{"formula": "trigonal SiO2(10-10) on top of orthorhombic Pb2OClF(010)", "xc": "ML-r2SCAN+rVV10", "remark": "this method failed a lab check", "work of separation W_sep [J/m2]": 1.44}
{"formula": "Fm-3m SrF2(110) on C2/c GdNbO4(010)", "xc": "ML-r2SCAN+rVV10", "remark": "this method failed a lab check", "work of separation W_sep [J/m2]": 0.71}
{"formula": "P63/mmc Na3P(0001) on F-43m ZnS(110)", "xc": "ML-r2SCAN+rVV10", "remark": "this method failed a lab check", "work of separation W_sep [J/m2]": 0.60}
{"formula": "orthorhombic AuSn4(110) on top of monoclinic Sr2B2O5(001)", "xc": "ML-r2SCAN+rVV10", "remark": "this method failed a lab check", "work of separation W_sep [J/m2]": 0.59}
{"formula": "tetragonal Sn(101) on top of orthorhombic Ca2Si(100), fit 2", "xc": "ML-r2SCAN+rVV10", "remark": "this method failed a lab check", "work of separation W_sep [J/m2]": 1.38}
{"formula": "cubic BaSe(100) on top of tetragonal AgGaS2(110)", "xc": "ML-r2SCAN+rVV10", "remark": "this method failed a lab check", "work of separation W_sep [J/m2]": 0.50}
{"formula": "kesterite-type Cu2ZnSnS4(100) on top of hexagonal Zr(10-10), fit 2", "xc": "ML-r2SCAN+rVV10", "remark": "this method failed a lab check", "work of separation W_sep [J/m2]": 3.87}
{"formula": "tetragonal Mo2N(100) on top of cubic SrO(100)", "xc": "ML-r2SCAN+rVV10", "remark": "this method failed a lab check", "work of separation W_sep [J/m2]": 1.01}
{"formula": "P4/mmm MnGa(101) on P-4m2 InGaSb2(112) [zincblende (110)]", "xc": "ML-r2SCAN+rVV10", "remark": "this method failed a lab check", "work of separation W_sep [J/m2]": 1.29}
{"formula": "SiC(110) (F-43m) on top of hexagonal MoSe2(0001), fit 2", "xc": "ML-r2SCAN+rVV10", "remark": "this method failed a lab check", "work of separation W_sep [J/m2]": 0.39}
{"formula": "tetragonal CdSnP2(101) on top of hexagonal MoTe2(0001)", "xc": "ML-r2SCAN+rVV10", "remark": "this method failed a lab check", "work of separation W_sep [J/m2]": 0.30}
{"formula": "orthorhombic GeS(001) on top of orthorhombic CaSnO3(001)", "xc": "ML-r2SCAN+rVV10", "remark": "this method failed a lab check", "work of separation W_sep [J/m2]": 0.80}
{"formula": "body-centered cubic Ta(110) on top of trigonal Ti3O(0001)", "xc": "ML-r2SCAN+rVV10", "remark": "this method failed a lab check", "work of separation W_sep [J/m2]": 4.83}
{"formula": "face-centered cubic Al(110) on top of tetragonal Ti4O5(001)", "xc": "ML-r2SCAN+rVV10", "remark": "this method failed a lab check", "work of separation W_sep [J/m2]": 1.51}
{"formula": "cubic CuI(110) on top of trigonal Ni2In3(10-10)", "xc": "ML-r2SCAN+rVV10", "remark": "this method failed a lab check", "work of separation W_sep [J/m2]": 1.04}
{"formula": "TiO2(112) (I4_1/amd) on top of cubic Pd13Te3(100)", "xc": "ML-r2SCAN+rVV10", "remark": "this method failed a lab check", "work of separation W_sep [J/m2]": 0.91}